Crystal, Theory, Remark, Threshold voltage shift ΔV_th [V]
"SiO2/HfO2 (amorphous, oxide dipole layer with Al/P = 50/50)", ML-r2SCAN meta-GGA, a learned potential made the glass; this method failed a lab check; the HfO2 is largely crystalline, -0.10
"SiO2/HfO2 (amorphous, oxide dipole layer with Bi/Ge = 75/25)", ML-r2SCAN meta-GGA, a learned potential made the glass; this method failed a lab check; the HfO2 is largely crystalline, -0.62
"SiO2/HfO2 (amorphous, oxide dipole layer with Yb/Li = 75/25)", ML-r2SCAN meta-GGA, a learned potential made the glass; this method failed a lab check; the HfO2 is largely crystalline, -0.50
"SiO2/HfO2 (amorphous, oxide dipole layer with Gd/Ga = 75/25)", ML-r2SCAN meta-GGA, a learned potential made the glass; this method failed a lab check; the HfO2 is largely crystalline, -0.35
amorphous SiO2/HfO2 gate stack with 3.6×10¹⁴ cations/cm² in its BeO_x dipole layer, ML-r2SCAN meta-GGA, a learned potential made the glass; this method failed a lab check; the HfO2 is largely crystalline, 0.05
"SiO2/HfO2 (amorphous, oxide dipole layer with Ce/Te = 50/50)", ML-r2SCAN meta-GGA, a learned potential made the glass; this method failed a lab check; the HfO2 is largely crystalline, -0.63
"SiO2/HfO2 (amorphous, oxide dipole layer with Na/Tc = 75/25)", ML-r2SCAN meta-GGA, a learned potential made the glass; this method failed a lab check; the HfO2 is largely crystalline, -1.32
a-SiO2/a-HfO2 heterostructure with a ternary oxide interlayer of 50 cation% Mg and 50 cation% V at a cation sheet density of 10.9×10¹⁴ cm⁻², ML-r2SCAN meta-GGA, a learned potential made the glass; this method failed a lab check; the HfO2 is largely crystalline, -0.20
"SiO2/HfO2 (amorphous, oxide dipole layer with Ac/Zr = 75/25)", ML-r2SCAN meta-GGA, a learned potential made the glass; this method failed a lab check; the HfO2 is largely crystalline, -0.51
"SiO2/HfO2 (amorphous, oxide dipole layer with Li/Ta = 75/25)", ML-r2SCAN meta-GGA, a learned potential made the glass; this method failed a lab check; the HfO2 is largely crystalline, -0.82
"SiO2/HfO2 (amorphous, dipole layer: Th oxide)", ML-r2SCAN meta-GGA, a learned potential made the glass; this method failed a lab check; the HfO2 is largely crystalline, -0.41
"SiO2/HfO2 (amorphous, oxide dipole layer with Tc/Be = 75/25)", ML-r2SCAN meta-GGA, a learned potential made the glass; this method failed a lab check; the HfO2 is largely crystalline, -0.15